Estimated by a model fitted to DFT

At the estimated HSE06 level, Na at an interstitial site and interstitial Cu on neighbouring sites in polar orthorhombic HfO2 shows a reaction energy gain for Cu_i(+1) + Na_i(+1) → Cu_i–Na_i(+2) of 0.01 eV.

According to surrogate r2SCAN, Ba migration by the interstitial mechanism in CaF2 [Fm-3m] (fluorite-type, charge +2) has a migration barrier of 1.86 eV.

According to estimated HSE06, a nearest-neighbor pair of a Si vacancy and Ag replacing a Si atom in beta-Si3N4 has a pair binding energy (Ag_Si(-2) + v_Si(-2) → Ag_Si–v_Si(-4)) of -0.43 eV.

According to surrogate HSE06, a nearest-neighbor pair of N on the O site and Ga substituting for N in orthorhombic Si2N2O has a binding energy (positive if they attract) (Ga_N(0) + N_O(-1) → Ga_N–N_O(-1)) of 0.43 eV.

At the surrogate HSE06 level, the nearest-neighbour configuration of an interstitial Fe atom and a single N atom replacing O in α-Al2O3 (remark: shallow levels aren't counted) shows a +4/+3 transition level relative to the CBM (downward) of 7.81 eV.

At the ML-predicted HSE06 level, W substituting for Si directly beside substitutional Sc on the Zr site in zircon (ZrSiO4) shows a binding energy (positive if they attract) (Sc_Zr(-1) + W_Si(0) → Sc_Zr–W_Si(-1)) of 0.21 eV.

At the ML-predicted HSE06 level, interstitial O and a single F interstitial side by side in α-quartz SiO2 shows a binding energy in the neutral charge state of 1.91 eV.

According to surrogate HSE06, interstitial Co next to interstitial N in diamond cubic Si has a complex binding energy, Co_i(+1) + N_i(0) → Co_i–N_i(+1) of 0.89 eV.

According to estimated HSE06, a complex of a C_N substitution and Si substituting for N in hexagonal GaN (remark: shallow levels aren't counted) has a +4/+2 charge-state transition energy above the VBM of 0.58 eV.

According to estimated HSE06, the Fe_i-Mn_i complex in zinc-blende ZnS has a fixed-charge binding energy for Fe_i(0) + Mn_i(+1) → Fe_i–Mn_i(+1) of 0.55 eV.

At the ML-predicted HSE06 level, Zn on Al's site next to interstitial Be in wurtzite AlN shows a binding energy (attraction positive) for Zn_Al(-1) + Be_i(0) → Zn_Al–Be_i(-1) of 0.34 eV.

According to ML-estimated HSE06, As at a Si site paired with interstitial Cu in 4H-SiC has a binding energy for all-neutral constituents of 1.2 eV.

At the surrogate HSE06 level, the In_Ga-Co_i pair in beta-Ga2O3 [C2/m] shows a binding energy (positive if they attract) (In_Ga(0) + Co_i(+1) → In_Ga–Co_i(+1)) of -0.01 eV.

According to surrogate HSE06, substitutional Na on the Zn site with substitutional P on the Zn site as its nearest neighbour in wurtzite ZnO (remark: shallow levels aren't counted) has a ε(+2/0) measured down from the conduction band edge of 0.36 eV.

At the ML-predicted HSE06 level, a vacancy of O next to interstitial Cu in bixbyite Sc2O3 shows an energy released by the reaction v_O(+2) + Cu_i(+2) → v_O–Cu_i(+4) of -0.84 eV.

At the ML-estimated HSE06 level, Cu substituting for Al next to a Ni_La substitution in rhombohedral perovskite LaAlO3 shows a pair binding energy at total charge 0 of 0.72 eV.